Read every value below as a machine-learned estimate of what the stated method would give, not as a calculation or measurement. Some random noise has been added.

Property: pair binding energy (neutral defects, > 0 is attractive); system: a nearest-neighbor Sr_Si–Ti_Si pair in diamond cubic silicon; ML-estimated HSE06 value: about 2.46 eV.
Checked the ML-estimated HSE06 binding energy (positive if they attract) (between neutral defects) for a pair made of a Hf interstitial and a Hf interstitial in diamond cubic Si and got 1.40 eV.
With ML-estimated HSE06, the binding energy of the complex (neutral pair from neutral constituents, energy released on pairing) for the Bi$_{Ge}$-B$_{Ge}$ complex in diamond-cubic Ge (Fd$\bar{3}$m, no. 227) is about 1.1 eV.
Applied to the Ru<sub>i</sub>–Re<sub>Si</sub> complex in diamond cubic elemental silicon, ML-estimated HSE06 gives the association energy (positive = bound) for neutral pair from neutral constituents as 1.8 eV.
Next is the palladium–aluminum complex (Pd_Si–Al_Si) in diamond cubic Si, where ML-estimated HSE06 puts the binding energy Eb (neutral defects, positive means attraction) at 0.88 eV.
The ML-estimated HSE06 functional places the binding energy (positive if they attract) (between neutral defects) for Pd on Si's site next to interstitial vanadium in zinc-blende SiGe (F-43m, an ordered alloy) at 2.0 eV.
With ML-estimated HSE06, the trapping energy (energy released when the neutral cluster binds one more neutral interstitial) for the defect in diamond cubic elemental silicon (Fd-3m) made by adding an extra Pt atom between lattice sites to the SbV cluster is 4.25 eV.
What does ML-estimated HSE06 give for the stepwise interstitial binding energy of a vacancy with two Sb on neighbouring lattice sites in Ge after capturing the Ag_i defect (remark: all defects neutral)? about 2.71 eV.
For the Zr interstitial added to a vacancy with one Be on neighbouring lattice sites in silicon (remark: all defects neutral), the stepwise interstitial binding energy at the ML-estimated HSE06 level of theory is about 4.2 eV.
The predicted capture energy (drop in energy on adding one neutral interstitial to the neutral cluster) for interstitial C added to a single N3V defect in diamond cubic Si (Fd-3m), using ML-estimated HSE06, is 1.5 eV.
The ML-estimated HSE06 data give the association energy for neutral pair from neutral constituents (positive = bound) for the N_{i}–N_{i} complex in diamond-cubic germanium (Fd-3m, No. 227) as 1.6 eV.
We consider the Sn_{Si}–Al_{Ge} complex in zinc-blende Si0.5Ge0.5 (ordered alloy structure), for which the ML-estimated HSE06 binding energy (positive if they attract) (between neutral defects) is about 0.1 eV.
